About these data: all values are estimated by a machine-learned model of the named method and are neither calculated nor measured. Some random noise has been added.

Evaluating the E_b (neutral pair from neutral constituents, positive means attraction) for a complex of an interstitial H atom and O-site As in θ-Al2O3 with estimated hybrid DFT (HSE06) gives 3.16 eV.
For reference, the estimated hybrid DFT (HSE06) binding energy of the complex for neutral defects (energy cost of separating the pair) for S on O's site next to interstitial vanadium in ZrSiO4 (I41/amd) is 1.03 eV.
This section concerns chlorine at an interstitial site neighboring substitutional tin in Si-I, whose association energy (neutral pair from neutral constituents, positive = bound) in estimated hybrid DFT (HSE06) is -0.69 eV.
For reference, the estimated DFT (r2SCAN) relaxed work of separation (cost per unit area of detaching the film, with the impurity on the more favourable face) for a layer of Bi(0001) on a substrate of HfSi2(111) (C49 type) with 0.86 ML of S sandwiched between them (remark: not checked against measurements) is 0.2 J/m^2.
We report the estimated r2SCAN+rVV10 relaxed work of separation (impurity left on the energetically preferred surface) for the Cu(111)/NaTaO3(010) (orthorhombic perovskite type) stack with 13.4 atoms/nm² of C between the layers (remark: this method failed a lab check: a work of adhesion's change between two substrates) as 0.53 J/m^2.
Estimated film-substrate work of separation (including relaxation, with the impurity remaining on the surface where it is more stable) for an overlayer of Pd(111) on HfO2(101) (tetragonal zirconia structure) with S at 0.86 monolayer coverage at the buried interface (remark: not checked against measurements) (estimated DFT (r2SCAN)): 0.15 J/m^2.
